Compound & Symmetry & Theory & Remark & Highest zone-center phonon frequency [cm-1] \\
\hline
Rb$_{2}$PbP$_{2}$O$_{7}$ & C2/c, monoclinic & ML-r2SCAN & without LO-TO splitting & 1153 \\
Ba$_{2}$(AsO$_{4}$)F & P2$_{1}$/c, monoclinic & ML-r2SCAN & without LO-TO splitting & 839 \\
Cr(O$_{2}$)F$_{2}$ & P-1, triclinic & ML-r2SCAN & without LO-TO splitting & 1207 \\
ScCuBiO$_{4}$ & I4/mmm, tetragonal & ML-r2SCAN+U & without LO-TO splitting & 618 \\
Ba$_{4}$Mg$_{2}$B$_{3}$Pd$_{9}$O$_{15}$N$_{9}$ & P1, triclinic & ML-HSE06 & without LO-TO splitting & 1846 \\
lithium nitrate & R$\bar{3}$c, #167 & ML-PBEsol+U & without LO-TO splitting & 1386 \\
Sr$_{2}$CaSe$_{3}$ & Immm, orthorhombic & ML-r2SCAN+rVV10 & without LO-TO splitting & 192 \\
Ra$_{2}$Al$_{13}$N$_{7}$O$_{11}$ & P4$_{2}$nm, tetragonal & ML-r2SCAN & without LO-TO splitting & 981 \\
KTlBiF$_{6}$ & Cmmm, orthorhombic & ML-r2SCAN & without LO-TO splitting & 417 \\
Fe$_{6}$MoO$_{12}$ & R-3, rhombohedral & ML-r2SCANh & without LO-TO splitting & 807 \\
Cs$_{2}$Ba$_{3}$Mg$_{3}$Ag$_{6}$F$_{26}$ & P2$_{1}$/c, monoclinic & ML-r2SCAN & without LO-TO splitting & 530 \\
GdAuSn & F-43m, cubic & ML-r2SCAN & without LO-TO splitting & 137 \\
AsTeF & R3m, rhombohedral & ML-HSE06+D3 & without LO-TO splitting & 368 \\
Ca$_{3}$Fe$_{3}$NbSi$_{2}$O$_{14}$ & P321, trigonal & ML-r2SCAN+U & without LO-TO splitting & 987 \\
YPd3 & Pm-3m & ML-r2SCAN & without LO-TO splitting & 183 \\
Ca$_{9}$FePb$_{3}$C$_{2}$O$_{7}$ & P-1, triclinic & ML-r2SCAN & without LO-TO splitting & 947 \\
NaCO(PO4) & R3m & ML-r2SCAN & without LO-TO splitting & 1536 \\
Ca$_{2}$ZnBiSb & Cc, monoclinic & ML-r2SCAN+rVV10 & without LO-TO splitting & 225 \\
BaCa$_{8}$Sb$_{6}$ & P4$_{3}$32, cubic & ML-r2SCAN+rVV10 & without LO-TO splitting & 210 \\
Cu$_{2}$MgMnS$_{4}$ & I-42m, tetragonal & ML-r2SCAN & without LO-TO splitting & 359 \\
RuGe$_{3}$N$_{8}$ & Immm, orthorhombic & ML-r2SCAN & without LO-TO splitting & 1143 \\
Mo2N3Se & Cm & ML-r2SCAN+rVV10 & without LO-TO splitting & 892 \\
Sc$_{3}$GeC & P4/mbm, tetragonal & ML-r2SCAN & without LO-TO splitting & 556 \\
CaFeP$_{2}$O$_{7}$ & P2$_{1}$/c, monoclinic & ML-r2SCAN+U & without LO-TO splitting & 1203 \\
Li$_{2}$HgSnTeSe$_{3}$ & Cm, monoclinic & ML-r2SCAN+rVV10 & without LO-TO splitting & 347 \\
CoBi$_{2}$SnO$_{6}$ & R3, rhombohedral & ML-r2SCAN+U & without LO-TO splitting & 627 \\
SrRuCS$_{2}$O$_{2}$ & P2$_{1}$, monoclinic & ML-r2SCAN & without LO-TO splitting & 1958 \\
Pm3LuO4F4 & P1 & ML-r2SCAN & without LO-TO splitting & 564 \\
Ru$_{3}$Pt & I4mm, tetragonal & ML-r2SCAN & without LO-TO splitting & 232 \\
CaTa$_{2}$O$_{6}$ & P321, trigonal & ML-r2SCAN & without LO-TO splitting & 885 \\
Ba2MgB6O12 & R-3 & ML-HSE06 & without LO-TO splitting & 1550 \\
Sc2S3 & C2/m & ML-r2SCAN+rVV10 & without LO-TO splitting & 369 \\